Rb₅Ga₃Se₇ (space group I4̄3m) by ML-r2SCAN with spin–orbit coupling -> valence-band spin splitting Δ_v 0.00 meV